crystal, space group, method, result
intermetallic LaCu3, Pm-3m, ML-DFT (r2SCAN), upper limit of the phonon spectrum 184 cm⁻¹
radium cadmium chromium oxide RaCdCr2O8, Fddd, ML-DFT (r2SCAN), electron DOS effective mass 6.7 m_0
Ca2ZnS3O12, Pca21, ML-r²SCAN+rVV10, mass density 3.26 g cm⁻³
Ga2Te2S, Imm2, ML-r²SCAN+rVV10 and r²SCAN, highest piezoelectric d constant for shear deformation 13.0 pC/N